Machine-learning estimates, not calculations

We ran surrogate HSE06 on the Nb_Al-V_Al pair in wurtzite AlN (remark: shallow levels aren't counted) and found that its 0/-1 ionization level above the VBM is 1.98 eV.
When Mo on In's site next to interstitial Li in CuAu-type InGaAs2 (an ordered alloy) is calculated with ML-estimated HSE06, the binding energy (positive if they attract) (between neutral defects) is 0.07 eV.
When the 1NN complex of Pt occupying one C site with a vacant Si site in 4H-SiC is calculated with estimated HSE06, the charge-neutral pair binding energy is 6.09 eV.
When P on Ge's site next to Se on Si's site in zinc-blende SiGe [F-43m] (an ordered alloy) is calculated with surrogate HSE06, the pair binding energy at total charge +1 is 0.69 eV.